formula	symmetry	theory	estimated absorption onset relative to the band gap [eV]
monoclinic K3Fr2H5	C2/m, no. 12	ML-r2SCAN shifted to the HSE06 gap	0.084
triclinic Tc2GeC6Br2O7	P-1, no. 2	ML-r2SCAN+rVV10 shifted to the HSE06 gap	0.039